Estimates, from a fitted model

Each compound, then its ML-estimated highest zone-center phonon frequency [cm⁻¹]
Te2Bi2Se8SO2F12 is 898
C2 In1 K1 N7 P3 is 1747
Gd1 O8 P1 Si2 is 1204
magnesium carbide (MgC6) is 1553
S1 Te1 is 316
Br5 Sb1 Si2 is 496
Gd1 I1 O4 is 754
Br3 Eu1 Na4 O5 S1 is 946